Within ML-r²SCAN, Au3La on amorphous Al2O3 (remark: a learned potential made the glass; this method failed a lab check) is found to have an effective workfunction Φ_eff of 3.8 eV.

The (110) surface of Fe3Al in Pm-3m was studied in ML-r²SCAN, where its work function Φ equals 4.2 eV.

Within ML-r2SCAN+rVV10, the (100) surface of BiSb15Br48 in Cm is found to have a surface energy of 0.1 J m-2.

amorphous Sc66Hf34 oxide was studied in ML-r2SCAN+rVV10 (remark: a learned potential made the glass), where its mass density (ρ) equals 6.0 g/cm3.

amorphous Zr57Mo25Hf18 oxide was studied in ML-r2SCAN+rVV10 (remark: a learned potential made the glass), where its formation energy per atom equals -3.3 eV atom⁻¹.

Y₆PdAs₂Se₃ in P4/mmm was studied in ML-r²SCAN, where its ΔHf equals -1.8 eV atom⁻¹.

GdBiW₂O₉ in Pnma was studied in ML-r²SCAN, where its electron effective mass equals 2.2 m₀.

amorphous Fe₄₃Nb₁₄B₄₃ (at.%) was studied in ML-r²SCAN (remark: a learned potential made the glass; the modulus is about 15% above a fully relaxed glass's), where its Young's modulus equals 226 GPa.

Within ML-r2SCAN+rVV10, amorphous Ga₁₄Si₁₉Se₆₇ (at.%) (remark: a learned potential made the glass) is found to have a formation energy per atom of -0.4 eV atom⁻¹.

Sr₄Al₃O₁₀ in I4/mmm was studied in ML-r²SCAN, where its ΔHf equals -2.9 eV atom⁻¹.

the TiCuAg₂ (201) surface in Pmmn was studied in ML-r²SCAN, where its work function Φ equals 4.3 eV.

Within ML-r²SCAN, the NaLa₂VO₆ (011) surface in P2₁/c is found to have a valence band maximum below the vacuum level of 4.5 eV.

Within ML-r2SCAN+rVV10, P63/mmc GaS(0001) on F-43m BP(100) (remark: this method failed a lab check) is found to have an ideal work of separation (W_sep) of 0.3 J m-2.

Cu(111) on NiSi(210) (MnP structure) was studied in ML-r2SCAN+rVV10 (remark: this method failed a lab check), where its separation work equals 3.1 J m-2.

monolayer PdSe2 on NbS2 was studied in ML-r2SCAN+rVV10 with HSE06 band edges (remark: this method failed a lab check), where its Schottky barrier Φn equals 1.8 eV.

Hf4CuSi4 on Si(111) was studied in ML-r2SCAN with HSE06 band edges (remark: this method failed a lab check), where its Schottky barrier Φn equals 0.3 eV.

the β-Al₀.₅In₀.₂₅Ga₁.₂₅O₃/β-Al₁.₂₅In₀.₂₅Ga₀.₅O₃ heterojunction (substrate: β-In₀.₂₅Ga₁.₇₅O₃(010)) was studied in an ML model of a dielectric-dependent hybrid + SOC (remark: this method failed a lab check), where its valence band offset of β-Al₀.₅In₀.₂₅Ga₁.₂₅O₃ with respect to β-Al₁.₂₅In₀.₂₅Ga₀.₅O₃ equals 0.2 eV.

Ti(0001) bonded to Pt-terminated PtCoO₂(0001) was studied in ML-r2SCAN+rVV10 (remark: this method failed a lab check), where its separation work equals 6.6 J m-2.

Within ML-r2SCAN+rVV10, AlPSe₄ in I4̄ is found to have an orientation-averaged linear expansion coefficient α(300 K) of 12 ppm/K.

Within ML-HSE06 + SOC, the AlAs₀.₂₅P₀.₇₅/In₀.₈₁₂₅Ga₀.₁₈₇₅As₀.₀₆₂₅P₀.₉₃₇₅ heterojunction (substrate: In₀.₁₂₅Al₀.₈₇₅As(001)) (remark: this method failed a lab check) is found to have a conduction band offset of In₀.₈₁₂₅Ga₀.₁₈₇₅As₀.₀₆₂₅P₀.₉₃₇₅ with respect to AlAs₀.₂₅P₀.₇₅ of 0.1 eV.

Within an ML model of a dielectric-dependent hybrid + SOC, the NaTaO₃/CaHf₀.₂₅Sn₀.₇₅O₃ heterojunction (substrate: NdGaO₃(001)) (remark: this method failed a lab check) is found to have a conduction band offset of CaHf₀.₂₅Sn₀.₇₅O₃ with respect to NaTaO₃ of 1.2 eV.

Within ML-r2SCAN+rVV10 with HSE06 band edges, Td-MoTe₂/Bi₂Te₃ monolayer (remark: this method failed a lab check) is found to have a Schottky barrier Φn of -0.2 eV.

Within ML-r2SCAN with hybrid band edges, amorphous Ti0.6Zn0.4O1.6 on 4H-SiC (remark: a learned potential made the glass; this method failed a lab check) is found to have an electron injection barrier of -0.2 eV.

Within ML-HSE06, NaPRu₂Au₄O₁₃ in P2₁/c is found to have an estimated band gap Eg of 1.1 eV.

Within ML-r²SCAN, TaMoSi in P4/nmm is found to have a ΔHf of -0.4 eV atom⁻¹.

the MgTiN₂ (021) surface in C222₁ was studied in ML-r²SCAN, where its surface energy equals 1.6 J m-2.

the LiBiCoF₆ (21̄1̄2) surface in P3̄1c (from the bulk band edges) was studied in ML-r2SCAN+U, where its valence band maximum below the vacuum level equals 6.8 eV.

TiMnCo4Zn2 in P4/mmm was studied in ML-PBEsol, where its ΔHf equals -0.2 eV atom⁻¹.

GdCu2AgP2O9 in Cm was studied in ML-r2SCAN, quasi-harmonic to first order, where its average linear CTE at room temperature (r2SCAN) equals 8 ppm/K.

the IrGe(011) [Pnma]/HfO₂(111) [Fm3̄m] interface was studied in ML-r2SCAN+rVV10 (remark: this method failed a lab check), where its ideal work of separation (W_sep) equals 0.9 J m-2.

Within ML-r²SCAN, the C–Te antisite pair in Y₄CTe in P2/m (charge: 0) is found to have a ΔE for site exchange of a nearby atom pair of 1.7 eV.

Within ML-r²SCAN, the (010) surface plane of GdO(ORb) in Pmn2₁ is found to have a valence band maximum below the vacuum level of 2.5 eV.